Surrogate-model predictions

Task: estimate the estimated r2SCAN+rVV10 result for C2/m Ga4GeO8(001) on P-4m2 AlInAs2(001) [zincblende (100)].
Answer: work of separation 0.76 J m-2

Q: What does estimated r2SCAN+rVV10 give for tetragonal ZnF2 (101)/orthorhombic NdBO3 (011)?
A: The work of separation is 1.18 J m-2.